tetragonal Zr2TiNi4Bi4 in I4/mmm
functional: ML-HSE06
predicted bandgap: 0.1 eV

tetragonal Ta4Ni5Sn5 in I-4
functional: ML-r²SCAN
effective mass of electrons: 0.8 m0

amorphous Ti59Ga41 oxide
functional: ML-r²SCAN
remark: a learned potential made the glass
predicted Eg (with band tails): 3.0 eV

rhombohedral KNb3O6(TeO3)2 in R32
functional: ML-r²SCANh
high-frequency dielectric constant: 4.3

orthorhombic ZrGaSb in Fdd2
functional: ML-r²SCAN
predicted bandgap: 0.0 eV

tetragonal YbNiBi2 in P4/nmm, (102) facet
functional: ML-RPBE
RPBE adsorption energy of C: 3.3 eV

ZnHf6N3 in P21/m, (30-2) surface
functional: ML-r²SCAN
γ_surf: 1.8 J/m^2

triclinic C8H11N7O5 in P-1, (-112) facet
functional: an ML model of the study of adsorption in HSE06+D4 (starting from r²SCAN's structures)
OH adsorption energy (HSE06+D4): 1.6 eV